Formula  Symmetry  Theory  Drude plasma energy (maximum over directions) [eV]
Ga15Y8Sb  P3m1  ML-DFT-r2SCAN  2.85
PtAuPd2Y4  R-3m  ML-DFT-r2SCAN  5.57